Approximate values from a learned model for real and hypothetical materials (not calculations)

At the ML-r2SCAN meta-GGA level, cubic Na2OsF7 (sodium osmium fluoride) in Fd-3m shows an electronic part of the relative permittivity at the r²SCAN level of 2.13. At the ML-r2SCAN meta-GGA level, hexagonal Rb6MgO4 (rubidium magnesium oxide) in P63mc shows a high-frequency dielectric constant ε_∞ of 3.19. At the ML-HSE06 hybrid DFT level, Ca2ZrO4 in Pbam shows a high-frequency dielectric constant ε_∞ of 3.60. At the ML-HSE06 hybrid DFT level, K2Rb3NaB6H24 in P-1 shows a high-frequency dielectric constant ε_∞ of 2.29. At the ML-HSE06 hybrid DFT level, trigonal Zn2CdWSeS5 in P3m1 shows a high-frequency dielectric constant ε_∞ of 6.56. At the ML-r2SCAN meta-GGA level, triclinic F2Cl4 in P-1 shows an electronic part of the relative permittivity at the r²SCAN level of 3.10. At the ML-r2SCAN meta-GGA level, tetragonal LiPbInO4 (lithium lead indium oxide) in P4322 shows an electronic part of the relative permittivity at the r²SCAN level of 4.30. According to ML-r2SCAN meta-GGA, AgMo2SbO8 in I-4 has an electronic part of the relative permittivity at the r²SCAN level of 5.75. According to ML-r2SCAN meta-GGA, monoclinic Ga4V2O11 (gallium vanadium oxide) in P21/c has a high-frequency dielectric constant ε_∞ of 3.67. According to ML-HSE06 hybrid DFT, orthorhombic yttrium sulfide in Pnma has a high-frequency dielectric constant ε_∞ of 6.63. At the ML-HSE06 hybrid DFT level, rhombohedral Co2BPSe6 in R3 shows a high-frequency dielectric constant ε_∞ of 10.4. At the ML-HSE06 hybrid DFT level, hexagonal molybdenum dinitride in P6422 shows a high-frequency dielectric constant ε_∞ of 11.1. According to ML-HSE06 hybrid DFT, Mn5O8 in C2/m has a high-frequency dielectric constant ε_∞ of 5.70. According to ML-r2SCAN and r2SCAN+rVV10, BiCuCl4 in P4122 has a high-frequency dielectric constant ε_∞ of 4.45. At the ML-r2SCAN meta-GGA level, monoclinic CsZnSe4 (cesium zinc selenide) in P21/c shows an electronic part of the relative permittivity at the r²SCAN level of 5.59. At the ML-r2SCAN meta-GGA level, tetragonal TeSi3 in I-42d shows an electronic part of the relative permittivity at the r²SCAN level of 11.9.